Estimated by a model fitted to DFT

[ML-estimated r2SCAN+rVV10] fcc Ag(110) deposited on rhombohedral KLaO2(10-14) (remark: this method failed a lab check: work of separation): work of separation = 0.6 J/m²
[ML-estimated r2SCAN+rVV10] rock-salt TbTe(100) deposited on bcc Na(110): work of separation = 0.5 J/m²
[ML-estimated r2SCAN+rVV10] cubic RhSi(111) deposited on orthorhombic Y4C5(010): work of separation = 3.5 J/m²
[ML-estimated r2SCAN+rVV10] bcc Cr(110) deposited on tetragonal TaO2(100): work of separation = 2.5 J/m²
[ML-estimated r2SCAN+rVV10] R-3c PrAlO3(01-12) on P4/nmm WO3(001): work of separation = 1.8 J/m²
[ML-estimated r2SCAN+rVV10] hexagonal TaB2(0001) deposited on hexagonal SrTa4O11(10-12) (remark: this method failed a lab check: work of separation): work of separation = 2.7 J/m²
[ML-estimated r2SCAN+rVV10] Fm-3m Th(111) on P63/mmc Ru(10-10): work of separation = 4.6 J/m²
[ML-estimated r2SCAN+rVV10] L21 Co2FeAl(111) deposited on tetragonal YB4(110): work of separation = 4.2 J/m²